Tb3MgCd2 [Cmmm]; ML-r²SCAN; bulk elastic modulus: 54 GPa
Na2HfTl2Ge4O14 [P1], missing Na atom (VNa); ML-DD-RSH-CAM (remark: further charges may be stable); (0/-1) thermodynamic transition level above the valence band edge: 1.97 eV
melt-quenched amorphous SiTaYOxNy (Si:Ta:Y = 56:37:7, O:N = 70:30); ML-r²SCAN (remark: a learned potential made the glass); energy of formation per atom: -2.33 eV/atom
amorphous Si45Fe34Al21 oxide; ML-r²SCAN+rVV10 (remark: a learned potential made the glass); mass density: 3.08 g/cc
BaMg2As2 [P-3m1], Mg interstitial (Mg_i); ML-HSE (remark: further charges may be stable); (+1/0) thermodynamic transition level above the valence band edge: 1.68 eV
Ti2CuAu [Cmcm]; ML-r²SCAN; bulk elastic modulus: 146 GPa
In3GaP4 [P-43m]; ML-r²SCAN; electronic contribution to the dielectric constant: 9.6
Al2Hf2O7 [P-1]; ML-HSE; predicted electronic band gap: 6.05 eV
Be19N12S [P63/mmc]; ML-r²SCAN; bulk elastic modulus: 201 GPa
AlP1−xSbx (x = 0.5625)/Al0.75Ga0.25As0.0625Sb0.9375 on In0.375Al0.625As(001); ML-HSE06 with spin–orbit coupling (remark: this method failed a lab check); ΔEc (Al0.75Ga0.25As0.0625Sb0.9375 relative to AlP0.4375Sb0.5625): 0.18 eV
melt-quenched amorphous Ge15Se60Te25; an ML model of a learned potential; mass density: 4.51 g/cc
melt-quenched amorphous Sb16Te84; ML-HSE (remark: a learned potential made the glass); predicted band gap excluding tail states: 1.05 eV